* K12Na8Pd2Pt3O15 (P21, No. 4): ML-r2SCAN meta-GGA predicted Eg^dir 0.58 eV
* BaGa2O4 (Fd-3m, No. 227): ML-r2SCAN meta-GGA predicted Eg^dir 3.18 eV